Estimates from a network trained on simulations for known or invented materials:

1. Na₂TiMoN₄ (space group I4̄): ML-r²SCAN shifted to the HSE06 gap predicted onset above band gap 0.178 eV
2. Hf₃Mn₃Al₃Ga₂Ni (space group Pmmm): ML-r²SCAN interband ε2 (1 eV) 36.2
3. La₂CuIn₃Zn₄ (space group P4̄m2): ML-r²SCAN interband ε2 (0.5 eV) 53
4. ZnCu₄Hf₃ (space group R3̄m): ML-r²SCAN Young's modulus 108 GPa
5. Y₃Ga₂ (space group Immm): ML-r²SCAN interband ε2 (5 eV) 7.75
6. Lu₃Mn₃Ga₂Si (space group P6̄2m): ML-r²SCAN (remark: probably metallic, and in good metals electrons carry most of the heat) minimum lattice thermal conductivity 0.779 W/(m K)
7. BaAu₂SiSe₃Na (space group P1): ML-r²SCAN+rVV10 and r²SCAN largest thickness coupling k2 1.72 %
8. In₂CrRuO₈ (space group Cmmm): ML-r²SCAN shifted to the HSE06 gap direct absorption at 589 nm 3.3 per μm
9. MgCu₄P₂ (space group R3̄m): ML-r²SCAN states at the Fermi level 0.163 per eV per atom
10. Pd4Cu3As (space group R3): ML-r²SCAN absorption of a small sphere in water (400 to 700 nm) 17.7 μm²/μm³
11. cadmium chloride (CdCl₂) (space group Pna2₁): ML-HSE06+D3 volume 25.5 Å³/atom
12. MgY₄Se₅ (space group R3̄m): ML-r²SCAN transverse sound speed 2.52 km/s